RuAl4C4 in #164 by ML-r²SCAN -> tensile modulus 279 GPa
SrFe7Ni5 in #88 by ML-PBEsol -> density 7.9 g cm⁻³